Estimated by a model fitted to DFT

Crystal	Theory	Work of separation W_sep [J m⁻²]
film of tetragonal Ta2B(101) on monoclinic CoGe(100)	ML-predicted r2SCAN+rVV10	4.36